Estimates for ideal, clean interfaces

Task: estimate the ML-r²SCAN+rVV10 result for Im-3m Na(110) covered by Fm-3m Yb(100).
Answer: interfacial work of separation 0.8 J/m2